We used a machine-learned model to estimate what the named method would give for every value below; these are not calculations or measurements. Some random noise has been added.

The ML-estimated HSE06 prediction for the binding energy (neutral defects, positive = bound) of the (Pd(i)–Bi(Ge)) defect complex in zinc-blende Si0.5Ge0.5 (an ordered alloy) is 0.3 eV.
The binding energy of the complex for neutral defects (energy released on pairing) that ML-estimated HSE06 assigns to Hf on Ge's site next to interstitial vanadium in diamond-cubic Ge (Fd-3m) is 1.7 eV.
The entry for In on Si's site next to interstitial B in diamond cubic Si (Fd-3m) records the ML-estimated HSE06 pair binding energy (neutral defects, positive = bound) as 1.8 eV.
Entry for La on Si's site next to Ti on Si's site in diamond cubic Si (Fd-3m): ML-estimated HSE06 association energy for neutral pair from neutral constituents (> 0 is attractive) = about 2.5 eV.
Applied to interstitial S bound to a vacancy with four Ge on neighbouring lattice sites in diamond cubic Si (Fd-3m), ML-estimated HSE06 gives the trap binding energy (last interstitial only, all species neutral, positive if trapped) as 4.6 eV.
We report the ML-estimated HSE06 binding energy of the added interstitial for the defect in silicon-I made by adding one Cl atom in an interstitial position to a monovacancy with two Ge substituted in its first shell (remark: all defects neutral) as 4.1 eV.
The ML-estimated HSE06 pairing energy for neutral defects (positive means attraction) for a vacancy of Ge next to Ag on Si's site in zinc-blende SiGe (F-43m, an ordered alloy) is about 1.7 eV.
Within the ML-estimated HSE06 approximation, the E_b (> 0 is attractive) for neutral pair from neutral constituents for a gold–platinum defect pair (Au_{Ge}–Pt_{i}) in zinc blende Si0.5Ge0.5 (F-43m, No. 216, long-range-ordered alloy) takes the value 1.31 eV.
Checked the ML-estimated HSE06 stepwise interstitial binding energy for the Zn interstitial added to a vacancy with two Al on neighbouring lattice sites in Ge (remark: all defects neutral) and got about 3.0 eV.
The ML-estimated HSE06 functional places the vacancy-dopant cluster binding energy (amount by which the neutral cluster lies below all its isolated neutral parts) for a vacancy with one P and three In on neighbouring lattice sites in silicon-I at about 6.37 eV.
Density functional theory with ML-estimated HSE06 puts the pair binding energy (neutral pair from neutral constituents, energy released on pairing) for a defect pair of Fe at a substitutional site and Sn at a substitutional site in diamond-cubic germanium at 0.0 eV.
For the trap binding energy (last interstitial only, all species neutral, positive if trapped) of a vacant site bordered by four Ge in substitutional positions in Si with Mo at an interstitial site attached, ML-estimated HSE06 yields 2.67 eV.
The ML-estimated HSE06 value of the Eb (neutral pair from neutral constituents, energy cost of separating the pair) for a Se_Ge-Ni_i pair in zinc blende SiGe (ordered alloy phase) is about 0.7 eV.
Here the incremental interstitial binding energy for the complex formed when Mo at an interstitial site joins the Se3V cluster in Si (remark: all defects neutral) is given by ML-estimated HSE06 as 1.83 eV.
The entry for interstitial vanadium held at a cluster of three P substituted next to a vacancy in Si (remark: all defects neutral) records the ML-estimated HSE06 interstitial-to-cluster binding energy as 2.7 eV.
The ML-estimated HSE06 value of the association energy (energy released on pairing) for neutral defects for an interstitial O atom adjacent to Ni at a substitutional site (O_i–Ni_Ge) in diamond-cubic Ge is 0.4 eV.
